Values estimated by a neural network for real and hypothetical materials (not calculations):

## La2PdCu3 in Fmmm, La and Pd on each other's sites, charge: 0
ML-r2SCAN meta-GGA results
antisite pair formation energy (nearby sites): 2.5 eV

## Ru2Rh4Sn2B in I4/mmm, no. 139
ML-r2SCAN meta-GGA results
intraband plasma frequency: 3.6 eV

## CsRbZrTe3 in P21/c, no. 14, for T = 300 K
ML-r2SCAN meta-GGA results
κL (isotopically pure): 0.3 W m⁻¹ K⁻¹

## cubic LuPd(110)/cubic CoAl2O4(110)
ML-r²SCAN+rVV10 with HSE06 band edges results
remark: this method failed a lab check
electron injection barrier: 2.5 eV

## La3Cu2Ag3Sn2Se14 in Fddd, no. 70
ML-r²SCAN+rVV10 results
E_f: -0.9 eV atom⁻¹

## K3BP2 in C2/c, no. 15, for T = 300 K
ML-r²SCAN+rVV10 results
κL (isotopically pure): 1.0 W m⁻¹ K⁻¹

## amorphous S28Se72
ML-r²SCAN+D3 results
remark: a learned potential made the glass
estimated electronic gap not counting tail states: 1.8 eV

## I in W at 600 K
ML-r2SCAN meta-GGA results
free energy of solute segregation to grain boundaries: -2.4 eV

## Sr3VO6 in P21/c, no. 14
ML-r²SCAN+U and HSE06 results
ε∞: 4.5

## MgZr3GeBi2O13 in P2/m, no. 10, (100) surface
ML-DFT (PBEsol) results
E_vac − E_VBM: 6.0 eV

## 1L PtS2/ZrN(100)
ML-r²SCAN+rVV10 results
work of separation without relaxation: 2.1 J/m²

## Ni3Sn4/ZnS(001) Schottky junction
ML-r²SCAN with HSE06 band edges results
remark: this method failed a lab check
electron injection barrier: 1.5 eV

## Y4NaLuO2 in P2/m
ML-r2SCAN meta-GGA results
intraband plasma frequency: 2.1 eV

## Y2Pd in Pnma, no. 62, Pd–Y antisite pair, charge: 0
ML-r2SCAN meta-GGA results
antisite pair formation energy (nearby sites): 2.5 eV

## scheelite-type HfGeO4(001) on top of rock-salt LiI(110), fit 4
ML-r²SCAN+rVV10 with HSE06 band edges results
VBM of HfGeO4 relative to LiI: -2.8 eV

## 1L ZrSe2/Bi(0001)
ML-r²SCAN+rVV10 with HSE06 band edges results
remark: this method failed a lab check
electron injection barrier: 0.2 eV